Surrogate-model predictions

crystal; functional; remark; W_sep [J/m^2]
Ba₃MgNb₂O₉(11-20)/BeTe(110) junction; surrogate r2SCAN+rVV10; -; 1.1
CoGe(001)/BaCeO₃(001) junction; surrogate r2SCAN+rVV10; this method failed a lab check: work of separation; 1.7